A fitted model's guesses for known or invented materials (not simulated directly)

formula	space group	case	theory	migration barrier [eV]
orthorhombic PbSe	No. 62	Pb interstitial migration, ion charge: 2, path: the easiest	ML-r2SCAN+rVV10 on a learned potential's paths	0.27
orthorhombic Y$_{3}$Hf$_{3}$TaRhO$_{14}$	No. 63	Y vacancy migration, ion charge: 3, path: the easiest	ML-HSE06 on a learned potential's paths	3.00